Machine-learning estimates, not calculations

Task: estimate the ML-estimated DFT-HSE06 result for the S_Si–Ti_Si pair in 4H-SiC.
Answer: E_bind for (S_Si–Ti_Si)[2+] formed from S_Si[2+] + Ti_Si[0] (positive if bound) 0.17 eV

Q: What does ML-estimated DFT-HSE06 give for B on Si's site next to K on Si's site in diamond cubic Si (space group Fd-3m)?
A: The E_bind for (B_Si–K_Si)[0] formed from B_Si[1-] + K_Si[1+] (positive if bound) is 1.24 eV.

Task: estimate the ML-estimated DFT-HSE06 result for Cu on Si's site next to O on Si's site in HfSiO4 (space group I41/amd).
Answer: E_bind for (Cu_Si–O_Si)[1+] formed from Cu_Si[0] + O_Si[1+] (positive if bound) 1.07 eV

Q: What does estimated DFT-HSE06 give for the Te_S–V_Mo pair in 2H-MoS₂?
A: The E_bind for n-type limit, E_F = E_c (positive if bound) is 1.16 eV.

Q: What does surrogate DFT-r2SCAN give for interstitial He (Heᵢ) diffusion in ordered zinc-blende GaInAs₂ (q = +2)?
A: The migration barrier is 0.71 eV.

Q: What does surrogate DFT-r2SCAN give for interstitial La (Laᵢ) diffusion in zinc-blende BN (q = +3)?
A: The migration barrier is 3.05 eV.

Q: What does surrogate DFT-HSE06 give for the In_La–Hᵢ pair in rhombohedral AlLaO₃?
A: The E_bind for (In_La–Hᵢ)[1-] formed from In_La[0] + Hᵢ[1-] (positive if bound) is 0.4 eV.

Q: What does surrogate DFT-HSE06 give for the Ga_Si–Feᵢ pair in low quartz (SiO₂) (remark: shallow levels aren't counted)?
A: The E_c − ε(1-/0) is 2.21 eV.

Q: What does ML-estimated DFT-HSE06 give for a Zn atom occupying an In lattice site neighboring a vanadium interstitial in c-In₂O₃?
A: The E_bind for neutral defects (positive if bound) is 2.97 eV.

Task: estimate the ML-DFT-HSE06 result for the Ag_Al–Crᵢ pair in alpha-Al₂O₃ (space group R3̄c) (remark: shallow levels aren't counted).
Answer: ε(0/1+) − E_v 2.4 eV

Q: What does ML-predicted DFT-HSE06 give for the Al_Zn–Sb_Zn pair in ZnSe?
A: The E_bind for E_F = E_v + E_g/2 (positive if bound) is -0.19 eV.

Task: estimate the ML-predicted DFT-HSE06 result for the Ti_C–Feᵢ pair in cubic diamond (C).
Answer: E_bind for (Ti_C–Feᵢ)[2-] formed from Ti_C[1-] + Feᵢ[1-] (positive if bound) 1.82 eV

Task: estimate the ML-DFT-HSE06 result for the Sn_Si–Beᵢ pair in beta-Si₃N₄ (remark: shallow levels aren't counted).
Answer: ε(2-/0) − E_v 4.83 eV

Q: What does estimated DFT-HSE06 give for Ge on Al's site next to interstitial vanadium (V, which isn't a vacancy) in wurtzite AlN (space group P63mc)?
A: The E_bind for (Ge_Al–vanadiumᵢ)[2+] formed from Ge_Al[1+] + vanadiumᵢ[1+] (positive if bound) is -0.33 eV.

Task: estimate the ML-predicted DFT-HSE06 result for Be on Zr's site next to Sn on Zr's site in monoclinic ZrO2 (space group P21/c) (remark: shallow levels aren't counted).
Answer: ε(1+/2+) − E_v 0.37 eV

Task: estimate the ML-estimated DFT-HSE06 result for the C_Hf–Naᵢ pair in m-HfO₂.
Answer: E_bind for neutral defects (positive if bound) 2.74 eV

Task: estimate the ML-DFT-HSE06 result for the As_N–Y_Ga pair in GaN.
Answer: E_bind for (As_N–Y_Ga)[2+] formed from As_N[1+] + Y_Ga[0] + h⁺ (positive if bound) -0.04 eV

Task: estimate the surrogate DFT-HSE06 result for the Ti_Mg–Cuᵢ pair in MgO (remark: shallow levels aren't counted).
Answer: ε(3+/4+) − E_v 1.57 eV

Q: What does ML-estimated DFT-HSE06 give for Mo migration by the interstitial mechanism in TiO2 (space group P42/mnm) (rutile, charge +6)?
A: The migration barrier is 1.33 eV.

Task: estimate the estimated DFT-HSE06 result for a Li interstitial neighboring a vanadium interstitial in Ge.
Answer: E_bind for (Liᵢ–vanadiumᵢ)[2+] formed from Liᵢ[1+] + vanadiumᵢ[1+] (positive if bound) 0.06 eV

Task: estimate the ML-DFT-HSE06 result for interstitial Be (Beᵢ) diffusion in zircon-type ZrSiO₄ (q = +2).
Answer: migration barrier 0.37 eV

Task: estimate the surrogate DFT-HSE06 result for the P_Zn–Kᵢ pair in zinc-blende ZnS.
Answer: E_bind for E_F = E_v + E_g/2 (positive if bound) -0.07 eV

Q: What does estimated DFT-HSE06 give for Cu on Zn's site next to Zr on Zn's site in wurtzite ZnO (space group P63mc)?
A: The E_bind for p-type limit, E_F = E_v (positive if bound) is -0.05 eV.